Properties predicted by machine learning for real and hypothetical materials

ML-r²SCAN+U run on Br6 Cl6 Cs3 Pa2 Tl3 [R3m, #160] finished: estimated E_g = 1.1 eV
ML-r²SCAN+rVV10 run on amorphous 56Ta2O5-27.5Y2O3-16.5SiO2 (mol%) (remark: a learned potential made the glass) finished: ρ = 6.8 g/cc
ML-r²SCAN+rVV10 run on Al(001) coating on Mo-terminated Mo2B(001) (CuAl2 structure) (remark: this method failed a lab check) finished: ideal work of separation = 4.2 J/m^2
ML-r²SCAN run on Nb1 Si10 W4 [I4/mmm, #139] (remark: without LO-TO splitting) finished: highest Γ-point phonon frequency = 448 cm⁻¹